Y2PbW (space group P63/mmc) by ML-r²SCAN => predicted E_g 0.00 eV
Ba14Sr4Cd3Pd36Pt9 (space group C2/m) by ML-r²SCAN => predicted E_g 0.00 eV
Sc3Mg3Ag2Zn (space group P-62m) by ML-r²SCAN => predicted E_g 0.00 eV
La4Mn2Cu8Hg3Pt13 (space group P4/mmm) by ML-r²SCAN => predicted E_g 0.00 eV
Sr2Ag6Si (space group Fm-3m) by ML-r²SCAN => predicted E_g 0.00 eV
CaNi2Co2 (space group P4/nmm) by ML-r²SCAN => predicted E_g 0.00 eV
Cs2K3Zr5As5O25 (space group C2/m) by ML-r²SCAN => predicted E_g 4.64 eV
K3LiTe2 (space group P-4m2) by ML-r2SCAN+rVV10 => predicted E_g 2.53 eV
Sn3ZnMo4O16 (space group Pm) by ML-r²SCAN => predicted E_g 2.72 eV
Ce2Mn2Cl3F9 (space group Cmc21) by ML-r2SCAN+U => predicted E_g 0.42 eV
Ag2RhCl6 (space group R-3) by ML-r2SCAN+rVV10 => predicted E_g 0.00 eV
BeZn2Hg6Te9 (space group R-3m) by ML-r²SCAN => predicted E_g 0.20 eV
YRuAl (space group P1) by ML-r²SCAN => predicted E_g 0.00 eV
CuMnAgSn (space group I-4m2) by ML-r²SCAN => predicted E_g 0.00 eV
Mg3Be2Cd6HgS12 (space group P-1) by ML-r²SCAN => predicted E_g 2.18 eV
Ni2ZnMoO6 (space group R3) by ML-r²SCAN => predicted E_g 1.45 eV
Nb3W4Cr (space group P4/mmm) by ML-r²SCAN => predicted E_g 0.00 eV
Cs2LiAsS4 (space group Fddd) by ML-r2SCAN+rVV10 => predicted E_g 2.42 eV
LiCaGe2 (space group Pnma) by ML-r2SCAN+rVV10 => predicted E_g 0.00 eV
Ca2MnF8 (space group P-1) by ML-r²SCAN => predicted E_g 2.83 eV
Sc21Ti35ReAg7Sn7 (space group C2/m) by ML-r²SCAN => predicted E_g 0.00 eV
Pt2MgSb (space group P-6m2) by ML-r²SCAN => predicted E_g 0.00 eV
Na4La3SnS8 (space group R-3m) by ML-r²SCAN => predicted E_g 0.00 eV
BaThPd4 (space group F-43m) by ML-r²SCAN => predicted E_g 0.00 eV